crystal, space group, case, method, remark, E_vac − E_VBM [eV]
BiPSe3, "C2, no. 5", (1 0 0) face, ML-r2SCAN+rVV10, -, 5.6
Al12Co8O24TeS, "P-43m, no. 215", (1 1 0) face, ML-DFT (r2SCAN), -, 4.9
sodium copper tantalum selenide (NaCu2TaSe4), "P-42m, no. 111", (0 0 1) face, ML-DFT (r2SCAN), -, 3.6
lithium barium aluminum oxide (LiBa2Al5O10), "P21/m, no. 11", (1 0 0) face, ML-DFT (r2SCAN), -, 4.7
Ag3VO4, P4122, (110) surface, ML-DFT (r2SCAN), -, 5.6
rubidium mercury tin telluride (Rb2HgSnTe4), "C2, no. 5", (0 0 1) face, ML-DFT (r2SCAN), -, 4.6
Al(OH)Se, R3m, (10-11) surface, ML-r2SCAN+rVV10, -, 5.6
cesium magnesium fluoride (Cs3Mg2F7), "I4/mmm, no. 139", (0 0 1) face, ML-DFT (r2SCAN), -, 5.8
calcium tantalum oxide (Ca5Ta4O15), "P-3c1, no. 165", (0001) face, ML-DFT (r2SCAN), -, 5.7
DyCl2, P63/mmc, (10-11) surface, ML-r2SCAN+D4, 4f levels left out, 4.1
barium magnesium zinc chloride (BaMg2Zn5Cl16), "I4/mmm, no. 139", (1 0 3) face, ML-r2SCAN+rVV10, -, 7.4
strontium lanthanum titanium oxide (SrLa2TiO6), "P21/c, no. 14", (1 1 1) face, ML-r2SCAN+rVV10, -, 5.5
indium aluminum antimonide (InAlSb2), "P-4m2, no. 115", (1 1 2) face, ML-DFT (r2SCAN), -, 4.9
GeTe, "Fm-3m, no. 225", (1 0 0) face, ML-DFT (r2SCAN), -, 4.4
C8H8Cu3I3N6S, "P-1, no. 2", (-1 2 1) face, ML-DFT (r2SCAN), -, 5.0
lead indium oxide (Pb3In2O6), "Pbam, no. 55", (0 1 0) face, ML-DFT (r2SCAN), -, 5.0
PbSnAg4Cd2Se8, "I-42m, no. 121", (1 0 1) face, ML-r2SCAN+rVV10, -, 5.5
SrGeZrO5, "C2/c, no. 15", (1 0 0) face, ML-DFT (r2SCAN), -, 6.4
SrNaPS4, "P21/m, no. 11", (0 1 2) face, ML-r2SCAN+rVV10, -, 5.4
TiAlLaCdO6, "P4mm, no. 99", (1 1 0) face, ML-DFT (r2SCAN), -, 6.3
potassium hafnium oxide (K4HfO4), "P-1, no. 2", (1 0 1) face, ML-DFT (r2SCAN), -, 3.3
potassium lanthanum fluoride (K2LaF5), "Pnma, no. 62", (1 0 1) face, ML-DFT (r2SCAN), -, 7.2
molybdenum aluminum oxide (Mo2AlO4), "Imma, no. 74", (1 2 1) face, ML-DFT (r2SCAN), -, 4.2
La9Ge3Bi3N2O21, "P63mc, no. 186", (21-30) face, ML-DFT (r2SCAN), -, 4.4